Neural-network predictions for real and hypothetical materials (not first-principles results).

* Pb2SiO6 [Pbcn]: ML-hybrid DFT (HSE06) formation energy -1.34 eV/atom
* bilayer Cu(SH)2: ML-r²SCAN+rVV10 (remark: this method failed a lab check) work of separation 0.376 J/m²
* Rb2MnZrSe4 [C2/c], (100) surface: ML-r²SCAN+rVV10 ionization energy 3.39 eV
* indium aluminum gallium arsenide In4Al15GaAs20 [P1]: ML-r²SCAN+rVV10 formation energy -0.53 eV/atom